Surrogate-model predictions

- rhombohedral NaTmS2 (0001)/orthorhombic TaVO5 (010) interface: ML-predicted r²SCAN+rVV10 work of separation 0.56 J/m^2
- Rh (001)/TiAl-terminated Ti3AlN (001) (antiperovskite type) interface: ML-predicted r²SCAN+rVV10 (remark: this method has passed no lab check, and failed one on pairs that react) work of separation 5.13 J/m^2
- Pm-3m SrHg(100) on P63/mmc Ru(0001): ML-predicted r²SCAN+rVV10 work of separation 2.44 J/m^2
- cubic CsPbCl3 (110)/rhombohedral KNdTe2 (10-14) interface: ML-predicted r²SCAN+rVV10 work of separation 0.4 J/m^2
- monoclinic MoO2 (010)/cubic NiSi2 (110) interface: ML-predicted r²SCAN+rVV10 work of separation 1.41 J/m^2
- tetragonal TiSb2 (112)/InSe (0001) (P6_3/mmc) interface: ML-predicted r²SCAN+rVV10 (remark: this method failed a lab check: work of separation) work of separation 0.38 J/m^2
- P-4m2 InGaSb2(001) [zincblende (100)] on F-43m ScAuSn(100): ML-predicted r²SCAN+rVV10 work of separation 1.99 J/m^2
- hexagonal LaGa2 (0001)/cubic Cs2PtCl6 (100) interface: ML-predicted r²SCAN+rVV10 (remark: this method failed a lab check: work of separation) work of separation 1.96 J/m^2
- P4/nmm ThOTe(001) on I-42d AgGaS2(101): ML-predicted r²SCAN+rVV10 work of separation 0.3 J/m^2
- Hf(0001) on W5Si3(101) (W5Si3 structure): ML-predicted r²SCAN+rVV10 (remark: this method has passed no lab check, and failed one on pairs that react) work of separation 4.52 J/m^2
- cubic Cr (111)/rhombohedral KHoS2 (10-11) interface: ML-predicted r²SCAN+rVV10 (remark: this method failed a lab check: work of separation) work of separation 1.33 J/m^2
- orthorhombic Ti6Ge5 (010)/cubic TbMg (100) interface: ML-predicted r²SCAN+rVV10 work of separation 2.65 J/m^2
- Pnnm FeSe2(010) on P21/m TiS3(001): ML-predicted r²SCAN+rVV10 work of separation 0.31 J/m^2
- cubic TiPtSn (110)/cubic LiZnN (110) interface: ML-predicted r²SCAN+rVV10 work of separation 2.25 J/m^2
- Cr (110)/WC-terminated W2C (110) (ζ-Fe2N type) interface: ML-predicted r²SCAN+rVV10 (remark: this method has passed no lab check, and failed one on pairs that react) work of separation 4.47 J/m^2
- cubic RuAl (110)/orthorhombic MgB4 (100) interface: ML-predicted r²SCAN+rVV10 (remark: this method failed a lab check: work of separation) work of separation 2.76 J/m^2
- cubic Au (111)/cubic NdPt2 (110) interface: ML-predicted r²SCAN+rVV10 work of separation 2.6 J/m^2
- Fm-3m Al(110) on P42/mnm SnO2(100): ML-predicted r²SCAN+rVV10 (remark: this method failed a lab check: work of separation) work of separation 2.51 J/m^2
- orthorhombic TaB (111)/rhombohedral RbSmO2 (10-11) interface: ML-predicted r²SCAN+rVV10 (remark: this method failed a lab check: work of separation) work of separation 0.66 J/m^2
- TiN (001)/CaO (110) (rock salt type) interface: ML-predicted r²SCAN+rVV10 (remark: this method failed a lab check: a work of adhesion's change between two substrates) work of separation 1.25 J/m^2
- R3m BaTiO3(11-20) on P3121 BaZnO2(01-12): ML-predicted r²SCAN+rVV10 work of separation 1.89 J/m^2
- Pnma LaScO3(100) on F-43m TiCoSb(110): ML-predicted r²SCAN+rVV10 work of separation 2.26 J/m^2
- monoclinic TaTe2 (20-1)/cubic CoSi (111) interface: ML-predicted r²SCAN+rVV10 work of separation 1.94 J/m^2
- orthorhombic SrZnO2 (001)/trigonal Tm2O2S (0001) interface: ML-predicted r²SCAN+rVV10 work of separation 1.52 J/m^2